These calculated values have been blurred a little, so none is exact

approximate HSE06 hybrid DFT gives the complex formed by an interstitial hydrogen atom and tungsten replacing hafnium in monoclinic HfO₂ (No. 14) a (+3/+2) charge transition level below the CBM of 2.77 eV. approximate HSE06 hybrid DFT gives a copper vacancy in cuprite (Cu₂O) (remark: the host may rearrange around v_Cu(0)) a (0/-1) charge transition level below the CBM of 1.73 eV. approximate HSE06 hybrid DFT predicts that the complex formed by titanium replacing silicon and phosphorus replacing silicon in 4H-SiC (No. 186) has a (+1/0) charge transition level below the CBM of 0.64 eV. approximate HSE06 hybrid DFT gives Sn on In's site next to a vacancy of In in bixbyite In2O3 (Ia-3) (remark: the host may rearrange around Sn_In–v_In(+2); the host may rearrange around Sn_In–v_In(+1)) a (+2/+1) charge transition level below the CBM of 2.15 eV. approximate HSE06 hybrid DFT predicts that the complex formed by nitrogen replacing oxygen and fluorine replacing oxygen in Hf1 O4 Si1 (No. 141) has a (+2/+1) charge transition level below the CBM of 6.08 eV. approximate HSE06 hybrid DFT predicts that zinc replacing tin in tetragonal rutile SnO₂ has a (0/-1) charge transition level below the CBM of 1.86 eV. approximate HSE06 hybrid DFT gives Mg on Ti's site in rutile TiO2 (P42/mnm) (remark: sensitive to the host's soft mode) a (0/-2) charge transition level below the CBM of 2.88 eV. approximate HSE06 hybrid DFT gives the complex formed by a hafnium vacancy and tantalum replacing hafnium in ordered Hf₀.₅Zr₀.₅O₂ (No. 7) (modeled as an ordered alloy) (remark: Ta_Hf–v_Hf(-4) may not be converged) a (-3/-4) charge transition level below the CBM of 0.55 eV.